a-SiO2/a-HfO2 interface with Th–Eu oxide interlayer (cation ratio 75:25) | ML-r2SCAN (remark: a learned potential made the glass; this method failed a lab check; the HfO2 is largely crystalline) | threshold voltage shift: -0.401 V
Na3TlRh2O6 [C2/m] | ML-r2SCAN | static dielectric constant ε0: 11.9
Sc2Rh3Ru2 [C2/m] | ML-r2SCAN | ΔEf: -0.48 eV per atom
thorium(100)/dimolybdenum boride (101) | ML-r2SCAN+rVV10 (remark: this method failed a lab check) | work of separation (WoS): 3.79 J/m2
AgYTe2(001)/zinc oxide (10-10) stack | ML-r2SCAN+rVV10 with HSE06 band edges | valence band discontinuity ΔEv (positive if higher in AgYTe2): 2.22 eV
zirconium [P6_3/mmc], isolated Si impurity | ML-r2SCAN | heat of solution with respect to the pure elemental solute: -0.98 eV
Er3GaS6(010) [Cmc2_1], from the bulk band edges | ML-r2SCAN (remark: 4f levels left out) | VBM depth below vacuum: 7.21 eV
amorphous S86Ge7W7 | ML-r2SCAN+rVV10 (remark: a learned potential made the glass) | mass density: 2.53 g/cm³
lanthanum scandate/La0.5Y0.5GaO3 heterojunction on a (001) CaSnO3 substrate | an ML model of a dielectric-dependent hybrid + spin-orbit coupling (remark: this method failed a lab check) | conduction band discontinuity ΔEc (positive if higher in La0.5Y0.5GaO3): -0.52 eV
CoIr2(31-1) [C2/m] | ML-r2SCAN | work function Φ: 5.29 eV
SiGe (Ge content 53.125%)/germanium heterojunction on a (001) MgS0.3125Se0.6875 substrate | ML-HSE06 + spin-orbit coupling (remark: this method failed a lab check) | valence band discontinuity ΔEv (positive if higher in Si0.46875Ge0.53125): -0.24 eV
Ca2InTaO6 [P4/mmm] | ML-r2SCAN | electron effective mass: 0.46 m_e
Ta3NbSe2(20-1) [C2/m] | ML-r2SCAN | work function Φ: 3.84 eV
amorphous Zr57Sr43 oxide | ML-r2SCAN (remark: a learned potential made the glass) | εs: 17.6
HgMgSe (Hg content 62.5%)/Cd0.125Mg0.875S0.25Te0.75 heterojunction on a (001) InP substrate | ML-HSE06 + spin-orbit coupling (remark: this method failed a lab check) | valence band discontinuity ΔEv (positive if higher in Hg0.625Mg0.375Se): -0.24 eV
PtRh6Ni [P-6m2] | ML-r2SCAN | B0: 263 GPa
Sc5InO5 [C2/m] | ML-r2SCAN | electrical resistivity at 300 K: 50 uOhm cm
potassium tetrachloroiodate [C2/c] | ML-r2SCAN+rVV10 | mh: 7.0 m_e
CsAlSi3P4 [P21/m], Si migration by the interstitial mechanism, charge: 3, path: the easiest | ML-r2SCAN on a learned potential's paths | activation energy for migration: 0.80 eV
NiPdV2O7 [Imma] | ML-GW (G0W0@r2SCAN) | estimated electronic band gap: 1.22 eV
TiWFe4NiSi [I41md] | ML-HSE06 | estimated electronic band gap: 0.00 eV
amorphous Se67Ga28Te5 | ML-r2SCAN+D3 (remark: a learned potential made the glass) | per-atom formation energy: -0.34 eV per atom
CuMn5O12(010) [C2/m], from the bulk band edges | ML-HSE06 | VBM depth below vacuum: 8.39 eV
Sr5Rh2Ag2 [Cmce] | ML-PBEsol | ΔEf: -0.16 eV per atom